## CaSr2Ag2Sn2 [R-3m]
ML-DFT (r2SCAN) results
estimated band gap with spin-orbit coupling: 0.00 eV